Surrogate-model predictions for known or invented materials (not simulated directly):

Fe<sub>3</sub>Ni<sub>2</sub>Ir<sub>4</sub>Pt<sub>6</sub> (0001) surface in R3, rhombohedral / ML-r2SCAN meta-GGA / surface energy 1.7 J/m^2